# Predictions of a model fitted to DFT for known or invented materials (not calculations)

formula & symmetry & theory & absorption cross section per unit volume of a small sphere in water from 400 to 700 nm [μm²/μm³] \\
\hline
Ag$_{5}$Ba$_{10}$Fe$_{2}$Ni$_{3}$ & No. 38 & ML-r2SCAN meta-GGA & 26.7 \\
InIr$_{3}$Ta$_{4}$Y$_{2}$ & No. 115 & ML-r2SCAN meta-GGA & 13.0 \\
Sr2RhCu3Si4 & P-4m2 & ML-r2SCAN meta-GGA & 28.2 \\
AlNi$_{2}$Sc$_{6}$ & No. 225 & ML-r2SCAN meta-GGA & 17.4 \\